Surrogate-model predictions for real and hypothetical materials:

When a Mg-on-Bi antisite (Mg_Bi) in monoclinic BiMgVO₅ (P2₁/c, monoclinic) (in the growth that favours it most) is calculated with ML-r²SCAN with HSE06 band edges (remark: further charges may be stable), the formation energy at the VBM for charge state -1 is 3.45 eV. When orthorhombic Cr₂VBO₆ (Pna2₁, orthorhombic) is calculated with ML-HSE06, the sub-bandgap reflectance is 0.133. When tetragonal CaBrF (P4/nmm, tetragonal) is calculated with ML-r²SCAN and r²SCAN+rVV10, the linear birefringence is 0.096. We ran ML-r²SCAN+rVV10 on monoclinic Na₅Pb₂S₅ (C2/m, monoclinic) and found that its cohesive energy per atom with spin-orbit coupling (SOC) is 3.05 eV per atom.